Estimates for ideal, clean interfaces

compound, functional, work of interfacial separation [J/m²]
cubic BaF2 (110) with a rhombohedral KLaS2 (10-14) overlayer, ML-predicted r2SCAN+rVV10, 0.7
P4/nmm NdSF(001) on P4/nmm SrTiN2(001), ML-predicted r2SCAN+rVV10, 1